Output of a DFT surrogate for possibly hypothetical materials

ML-hybrid DFT (HSE06) predicts that Rh4S12Si3 in R3c has a predicted energy gap of 1.80 eV.
ML-GW (G0W0@r²SCAN) predicts that Hg2MgS4Zn in P21 has a predicted energy gap of 2.22 eV.
ML-GW (G0W0@r²SCAN) gives AgGe2InSe6 in C2 a predicted energy gap of 1.77 eV.
ML-DD-r²SCANH with spin-orbit coupling predicts that BiLu3O12W2 in Immm has a predicted energy gap of 3.92 eV.
ML-hybrid DFT (HSE06) predicts that Ga3Ge3Sc in R-3 has a predicted energy gap of 0.00 eV.
ML-hybrid DFT (HSE06) gives BaCo3Cu2F19Sr in P21/c a predicted energy gap of 2.96 eV.
ML-hybrid DFT (HSE06) gives CoInMg in Fddd a predicted energy gap of 0.00 eV.
ML-hybrid DFT (HSE06) gives Ba2AmVO6 in Fm-3m a predicted energy gap of 1.64 eV.
ML-hybrid DFT (HSE06) gives CsNdSiO4 in Pnma (remark: 4f levels left out) a predicted energy gap of 6.07 eV.
ML-DD-r²SCANH with spin-orbit coupling gives Ba2Mg2O9Ta2 in P-3c1 a predicted energy gap of 6.56 eV.
ML-hybrid DFT (HSE06) gives GeSnZr4 in P4/mcc a predicted energy gap of 0.00 eV.
ML-hybrid DFT (HSE06) gives MnSe4Si2 in R-3m a predicted energy gap of 0.68 eV.
ML-hybrid DFT (HSE06) gives La4ScGaAl2O12 in R-3 a predicted energy gap of 5.87 eV.
ML-DD-r²SCANH with spin-orbit coupling predicts that As7BiSi8 in P-4 has a predicted energy gap of 0.93 eV.
ML-hybrid DFT (HSE06) gives Fe2Si3Ag2GeO12 in P-1 a predicted energy gap of 3.28 eV.
ML-HSEsol predicts that MgIn2GeN4 in Cmmm has a predicted energy gap of 1.41 eV.